README: all listed values are machine-learned estimates of what the stated method would give and should not be cited as calculations or measurements. Some random noise has been added.

Here the segregation energy (minimum dopant energy over interface sites minus its energy within the semiconductor) for the N_Ge substitutional defect sitting between the LaIr2 (relaxed from COD 2310884) film and the Ge(001) surface (remark: an idealized interface) is given by ML-estimated r2SCAN as about -2.39 eV.
In ML-estimated HSE06, the interstitial detachment energy (cost of moving the added interstitial far from the cluster, all species neutral) associated with the complex formed when O at an interstitial site joins a vacant site bordered by two Ga in substitutional positions in Ge (Fd-3m) is about 2.4 eV.
We report the ML-estimated HSE06 binding energy for one Ni atom in an interstitial position directly beside one Sc atom in an interstitial position in fluorite CeO2 (remark: all defects neutral) as about 0.53 eV.
For the C_i defect at the interface of Ni5Ga3 on Si(001) (remark: an idealized interface), we find the ML-estimated r2SCAN dopant segregation energy (best interface site relative to the semiconductor interior, negative if the interface is preferred) to be -1.9 eV.
What does ML-estimated r2SCAN give for the work of adhesion (energy per area to part the interface into relaxed surfaces, leaving the impurity where the energy is lower) of the interface between W(110) and molybdenum disilicide-type WSi2(110) containing an amount of Mg equivalent to 0.85 ML (remark: not checked against measurements)? about 2.6 J/m².
In the ML-estimated r2SCAN description of the N_Si substitutional defect at the interface of SiGe(001) with an overlayer of WSi2 (MoSi2 type) (remark: an idealized interface), the segregation energy (negative when the best interface site is more stable than a site inside the semiconductor) is -1.42 eV.
System: an overlayer of Cu(001) on corundum-type Al2O3(0001) with Ti at a coverage of 0.40 ML at the buried interface (remark: not checked against measurements); functional: ML-estimated r2SCAN; work of separation after relaxation: about 2.69 J/m².
This section concerns a complex of the Sr_Si substitutional defect and interstitial C at nearest-neighbour separation in SiGe, ordered as zinc blende (the real alloy is random), whose binding energy (neutral pair relative to its separate neutral parts, positive if bound) in ML-estimated HSE06 is about 0.98 eV.
Question: For a film of TiN(001) on pseudobrookite-type Ta3N5(110) with a sheet density of 4.4e14 Cl atoms per cm² at the interface (remark: not checked against measurements), what is the work of separation (relaxed, with the impurity staying on whichever surface gives the lower energy) in ML-estimated r2SCAN? Answer: 0.4 J/m2.
The ML-estimated HSE06 number for the neutral binding energy (referenced to the two isolated neutral defects, positive if pairing is favoured) of a defect pair in silicon with Br on a host lattice site next to Li at a site normally held by Si is about 3.24 eV.
Based on ML-estimated r2SCAN, the interfacial work of separation (both surfaces relaxed, impurity retained by the one that binds it more strongly) for an interface holding 7.0e14 H atoms per square centimetre between In(101) and VC(001) (rock salt structure) (remark: not checked against measurements) is estimated at 0.3 J/m2.
ML-estimated r2SCAN segregation energy (negative when the best interface site is more stable than a site inside the semiconductor) for a single Be atom replacing Ge at the boundary between Ge(001) and a film of Ni2P (remark: an idealized interface): about -0.9 eV.
Applied to Ag(111) bonded to MoB(110) (α-MoB structure) with a sheet density of 1.3e15 Cl atoms per cm² in between (remark: this method has passed no lab check, and failed one on pairs that react), ML-estimated r2SCAN+rVV10 gives the work of separation (relaxed, with the impurity staying on whichever surface gives the lower energy) as 1.6 J/m².
For reference, the ML-estimated r2SCAN segregation energy (best interface site versus semiconductor bulk, negative values favour pile-up) for one Mn atom in an interstitial position at the interface between La (fcc) and Si(001) (remark: an idealized interface) is -1.7 eV.
The dopant segregation energy obtained with ML-estimated r2SCAN for an interface between Sr5Ge3 (relaxed from COD 8101451) and Ge(110) containing Be at a site normally held by Ge (remark: an idealized interface) is -0.53 eV.
